# Values estimated by a neural network for possibly hypothetical materials (not calculations)

Task: estimate the ML-r2SCAN result for Ti4As3Te in P6_3/mmc.
Answer: elastic constant (C33) 186 GPa